Formula & Space group & System & Method & Formation energy E_f [eV] \\
\hline
cubic AsRhSc2 & Fm-3m & neutral arsenic vacancy, As-rich limit & ML-r2SCAN & 2.36 \\
monoclinic gallium arsenate (GaAsO4) & P21/c & neutral arsenic vacancy, As-rich limit & ML-r2SCAN & 10.06 \\
orthorhombic barium thorate (BaThO3) & Pnma & neutral barium vacancy, Ba-rich limit & ML-r2SCAN & 8.78 \\
rhombohedral NaO12P3Pb2 & R-3c & neutral lead vacancy, Pb-rich limit & ML-r2SCAN & 9.08 \\
orthorhombic AlBiSe5Sr2 & Pnma & neutral bismuth vacancy, Bi-rich limit & ML-r²SCAN+rVV10 & 3.20 \\
orthorhombic NbRh6Zn5 & Cmmm & neutral niobium vacancy, Nb-rich limit & ML-r2SCAN & 4.24 \\
hexagonal AsHf3Mo3P2 & P-62m & neutral phosphorus vacancy, P-rich limit & ML-r2SCAN & 4.22 \\
hexagonal K3NaO9Re2 & P63/mmc & neutral oxygen vacancy, O-rich limit & ML-r2SCAN & 3.46 \\
tetragonal Ba122 (BaFe2As2) & I4/mmm & neutral barium vacancy, Ba-rich limit & ML-r2SCAN & 3.31 \\
Al2Se3 & P21/m & neutral Se vacancy, Se-rich & ML-r²SCAN+rVV10 & 2.57 \\
AlCu7 & P-43m & neutral Al vacancy, Al-rich & ML-r2SCAN & 1.95 \\
cubic LaN27Nb6Zr20 & Fm-3m & neutral nitrogen vacancy, N-rich limit & ML-r2SCAN & 0.55 \\